Approximate values from a learned model for real and hypothetical materials

We ran ML-DFT-r2SCAN on monoclinic Ca₂Be₃Cu₅Si₃W₂ in C2/m and found that its crystal binding energy relative to isolated atoms is 4.51 eV per atom.
We ran ML-r2SCAN+rVV10 on trigonal Sr₈P₂H₄SO₆ in P3 and found that its crystal binding energy relative to isolated atoms is 4.62 eV per atom.